At the ML-r2SCAN+rVV10 level, a-Te0.79Sr0.21O1.79 (remark: a learned potential made the glass) shows an elastic modulus of 40 GPa. At the ML-r2SCAN+rVV10 with HSE06 band edges level, a tetragonal In(001) contact to trigonal BaMg2As2(0001) (remark: this method failed a lab check) shows an n-type Schottky barrier of 0.6 eV. According to ML-HSE06 with spin–orbit coupling, Al0.3125Ga0.6875As0.5625P0.4375/Zn0.9375Mg0.0625Se on GaAs(001) (remark: this method failed a lab check) has a barrier height for electrons going from Al0.3125Ga0.6875As0.5625P0.4375 to Zn0.9375Mg0.0625Se of -0.2 eV. According to ML-r²SCAN, SrNa3BaSbO6 [P-1] has an electronic contribution to the dielectric constant of 3.3.